Estimated by a model fitted to DFT

{"formula": "P-3m1 NiTe2 (0001)/Fm-3m K2PtCl6 (111) stack", "xc": "estimated r²SCAN+rVV10", "remark": "this method failed a lab check: work of separation", "work of separation [J/m²]": 0.33}